Learned estimates of DFT results for real and hypothetical materials (not first-principles results).

With ML-RPBE, we obtain for a (111)-oriented surface of Er4SiTe3 (space group Cmmm) a RPBE E_ad(OH) of -1.52 eV.
With an ML model of the study of adsorption in HSE06+D4 (starting from r2SCAN's structures), we obtain for a (010)-oriented surface of AlAs3Hf8Se4 (space group Ama2) an energy of adsorption of CO from the D4-corrected HSE06 hybrid functional of -2.14 eV.
Calculations on the (0001) surface of Nb4AuN (space group R-3m) with ML-DFT (r2SCAN) yield a CO adsorption energy (r2SCAN) of -2.36 eV.
With ML-RPBE, we obtain for a (111)-oriented surface of C2Cr4GaScSi (space group Cmcm) an E_ad of N using RPBE of -1.11 eV.
Calculations on a (0001)-oriented surface of C2GeY2Zr (space group P-3) with ML-RPBE yield an E_ad of H using RPBE of -1.01 eV.
Calculations on the (110) surface of CrRh2S4 (space group P4122) with ML-DFT (r2SCAN) yield a CO adsorption energy (r2SCAN) of -1.61 eV.
With an ML model of the study of adsorption in HSE06 (starting from r2SCAN's structures), we obtain for the (100) surface of BaCoAl3 (space group Pm-3m) a HSE06 adsorption energy of S of -2.65 eV.
With an ML model of the study of adsorption in HSE06+D4 (starting from r2SCAN's structures), we obtain for a (010)-oriented surface of AlO4V (space group P2/c) a ΔE_H* (HSE06+D4) of -1.24 eV.
With an ML model of the study of adsorption in HSE06 (starting from r2SCAN+D4's structures), we obtain for a (100)-oriented surface of Al12SbSi3 (space group Pmmm) an E_ads of CO (HSE06) of -0.71 eV.
With an ML model of the study of adsorption in HSE06+D4 (starting from r2SCAN's structures), we obtain for a (010)-oriented surface of B2Mn (space group Pnma) an energy of adsorption of CO from the D4-corrected HSE06 hybrid functional of -2.16 eV.
Calculations on a (10-10)-oriented surface of Cu3ORu2Si3 (space group P321) with ML-DFT (r2SCAN) yield an E_ads(O) from r2SCAN of -0.34 eV.
With ML-DFT (r2SCAN), we obtain for a (111)-oriented surface of AgCu4Sc (space group F-43m) an E_ads(F) from r2SCAN of -2.11 eV.